Machine-learning estimates, not calculations

Q: What does estimated r2SCAN+rVV10 give for P4/mbm V3B2(201) on Pnma YScO3(001) (remark: this method failed a lab check: work of separation)?
A: The work of separation is 2.8 J m-2.